Properties predicted by machine learning for possibly hypothetical materials.

According to ML-LDA, a (100)-oriented HfTaN2 surface (P4/mmm, #123) has a work function of 3.21 eV.

According to ML-r²SCAN, Nb18N19 (Pmm2) has a formation energy of -1.28 eV per atom.

At the ML-r²SCAN level, a (110)-oriented Cd27OSe26 surface (F-43m, #216) shows an ionization energy of 5.98 eV.

According to ML-r²SCAN, Al2Co2IrS8 (R-3m, #166) has a formation energy of -0.70 eV per atom.